Estimates, from a fitted model

For each compound: ML-estimated static permittivity; ML-estimated melting temperature [K]; ML-estimated Debye temperature [K]; ML-estimated thermal conductivity [W/(cm K)]
AlBaGdO4 [I4/mmm, no. 139] = 17.4 2022 440 0.025
Al0.972In0.03Cr0.003HO2 = 9.0 1430 880 0.070
KO4PSn = 10.4 993 290 0.015
AlNb3S12Sr3 = 17.4 1341 280 0.009
Co2MgO6W = 15.2 1767 460 0.039
Nd3O12Sm5 = 22.9 2411 380 0.022
C0.92N0.08 = 5.9 1777 950 0.68
EuNbO6Sr2 = 31.5 2368 410 0.024
BiNbO6Ti = 85 1533 410 0.015
GdHg3GaO6 = 12.1 1271 220 0.020
AgMoO8TeV = 17.4 907 280 0.010
Cu2MgO7Si2 [P-421m, no. 113] = 6.8 1617 530 0.043
CsNdO7Ta2 = 46.1 1942 350 0.013
Ar0.6K0.4 [Fm-3m, no. 225] = 5.4 369 130 0.14
Ca2EuIn4O12V = 21.1 1785 430 0.023
ordered Ca0.5Sr0.5SiO3 [C2/c, no. 15] = 8.2 1759 540 0.031